Estimates, from a fitted model

For each compound: ML-estimated atomic volume Ω [Å³ per atom]; ML-estimated Debye temperature θ_D [kelvin]; ML-estimated thermal conductivity k [W/(m K)]
Ni₃Cr₂Er₂ = 16.14 281 3.4
monoclinic Ti₂O₄N₄Se₃ [C2/c] = 16.92 250 2.4
O₃Sc₀.₉₇₈Tb₀.₀₀₂₉Tm₀.₀₉₃₁Y₀.₉₂₆ = 12.34 586 2.8
SiTaHO₄ = 11.45 408 3.5
V₂Co₃K₂H₂O₁₀ = 12.38 388 1.9
SnBeRb₂Te₄ = 34.7 144 0.75
InPdZr = 19.17 281 8
Al₂AgLiP₂O₉ = 12.83 438 1.5